# Values estimated by a neural network

With ML-r2SCAN+rVV10, we obtain for monolayer WSi₂N₄/Rh(110) a unrelaxed work of separation of 0.83 J/m². With ML-r2SCAN+rVV10, we obtain for Hg3Ge4 (P4/n) an energy of formation of 0.20 eV per atom. With ML-r2SCAN meta-GGA, we obtain for HfN (111) (No. 225) a work function of 4.29 eV. With ML-r2SCAN meta-GGA, we obtain for Mn₄Ga₃Pt (No. 166) a bulk modulus of 105 GPa.